Machine-learning estimates, not calculations

InGaZnO4 in P2/m, substitutional calcium on the gallium sublattice next to selenium in place of one oxygen atom, an ordered alloy; ML-predicted HSE06; complex binding energy, Ca_Ga(-1) + Se_O(0) → Ca_Ga–Se_O(-1): -0.05 eV
monoclinic HfO2, vacant Hf site and a vacancy on the Hf sublattice side by side; estimated HSE06; energy gain upon v_Hf(0) + v_Hf(0) → v_Hf–v_Hf(0): 1.13 eV
β-Ga2O3, Sn atom occupying a Ga site paired with a Cu interstitial; ML-estimated HSE06; binding energy (positive if they attract) (between neutral defects): 0.84 eV
diamond cubic Si, Cl interstitial with interstitial Be as its nearest neighbour; ML-estimated HSE06; association energy for Be_i(0) + Cl_i(0) → Be_i–Cl_i(0): 1.14 eV